Rough figures, taken from calculations and perturbed at random.

Here the metastable trap level Et − Ev (-/2-) for Hf on Al's site next to Si on Al's site in α-Al2O3 (R-3c) is given by approximate DFT-r2SCAN as about 6.21 eV.
We report the approximate DFT-r2SCAN metastable trap level Et − Ev (2-/3-) for the complex formed by a lanthanum-on-hafnium substitution and a tantalum-on-hafnium substitution in hafnium oxide (HfO2) (Pca2_1, #29) as about 4.06 eV.
Based on approximate DFT-r2SCAN, the metastable trap level Et − Ev (2-/3-) for the complex formed by a chlorine-on-oxygen substitution and a zirconium vacancy in m-zirconia (remark: Cl_O–v_Zr can rearrange into a lower defect) is estimated at 1.3 eV.
Q: What is the approximate DFT-HSE06 metastable trap level Et − Ev (4+/3+) for N on O's site next to Sn on Hf's site in monoclinic HfO2 (P21/c)? A: about 1.3 eV.
Turning to the complex formed by a carbon-on-nitrogen substitution and hydrogen at an interstitial site in w-aluminum nitride, the approximate DFT-HSE06 metastable trap level Et − Ev (3+/2+) amounts to 0.11 eV.
For reference, the approximate DFT-HSE06 metastable trap level Et − Ev (+/0) for the complex formed by an aluminum-on-gallium substitution and a carbon-on-oxygen substitution in beta-gallium oxide (C2/m, #12) is about 2.1 eV.
For a nitrogen-on-oxygen substitution in rutile germanium dioxide (remark: the host may rearrange around N_O(+4)), we find the approximate DFT-HSE06 metastable trap level Et − Ev (4+/3+) to be about 0.43 eV.
The entry for the complex formed by a titanium-on-gallium substitution and interstitial oxygen in monoclinic gallium oxide records the approximate DFT-r2SCAN metastable trap level Et − Ev (+/0) as 1.31 eV.
Going by approximate DFT-r2SCAN, the metastable trap level Et − Ev (2+/+) for the complex formed by a nitrogen-on-oxygen substitution and an oxygen vacancy in ordered Hf0.5Zr0.5O2 (Pc, #7, ordered alloy) (remark: a level of N_O–v_O may be missing) should be 0.6 eV.
Turning to the complex formed by a tungsten-on-hafnium substitution and an oxygen vacancy in ordered Hf0.5Zr0.5O2 (Pc, #7, ordered alloy), the approximate DFT-r2SCAN metastable trap level Et − Ev (-/2-) amounts to 3.85 eV.
In the approximate DFT-r2SCAN description of the complex formed by a fluorine-on-oxygen substitution and a fluorine-on-oxygen substitution in zircon (ZrSiO4) (remark: F_O–F_O(0) has rearranged away from the named sites; the host may rearrange around F_O–F_O(0)), the metastable trap level Et − Ev (+/0) is about 3.08 eV.
Within approximate DFT-HSE06, the metastable trap level Et − Ev (-/2-) for the complex formed by a barium-on-hafnium substitution and a carbon-on-oxygen substitution in baddeleyite-type hafnium oxide (remark: Ba_Hf–C_O(-2) has rearranged away from the named sites; the host may rearrange around Ba_Hf–C_O(-2)) comes to about 2.9 eV.
In this work, the metastable trap level Et − Ev (+/0) for S on O's site in bixbyite In2O3 (Ia-3) at the approximate DFT-HSE06 level is about 0.39 eV.
As for the complex formed by a carbon-on-oxygen substitution and hydrogen at an interstitial site in corundum (alumina) (remark: C_O–H_i(+7) may not be converged), the metastable trap level Et − Ev (7+/6+) with approximate DFT-r2SCAN comes out at about 0.48 eV.
According to approximate DFT-HSE06, the metastable trap level Et − Ev (2+/+) for the complex formed by a nitrogen-on-phosphorus substitution and a phosphorus vacancy in cubic gallium phosphide (remark: N_P–v_P can rearrange into a lower defect) equals about 0.2 eV.
In this work, the metastable trap level Et − Ev (-/2-) for the complex formed by a magnesium-on-titanium substitution and a nitrogen-on-oxygen substitution in anatase titanium dioxide at the approximate DFT-HSE06 level is 2.2 eV.
For the complex formed by a chlorine-on-tellurium substitution and a chlorine-on-tellurium substitution in sphalerite zinc telluride (remark: the host may rearrange around Cl_Te–Cl_Te(0)), we find the approximate DFT-HSE06 metastable trap level Et − Ev (+/0) to be about 0.65 eV.
[approximate DFT-HSE06] The metastable trap level Et − Ev (+/0) for the complex formed by an aluminum-on-zinc substitution and hydrogen at an interstitial site in zinc blende ZnS (F-43m, #216) is about 0.74 eV.
